# Properties predicted by machine learning for real and hypothetical materials (not calculations)

- K8Os3TaNb4O24 in P4/mmm: ML-r2SCAN energy change from FM to the most stable non-FM ordering -183 meV per magnetic atom
- Sr4MgO5 in I4/m: ML-r2SCAN vibrational energy at 0 K 44.8 meV per atom
- V4Mo5 in P-3m1: ML-r2SCAN stiffness coefficient c12 172 GPa
- La6Tl2PF in Fm-3m: ML-r²SCAN+rVV10 dip reflectance 47.4 %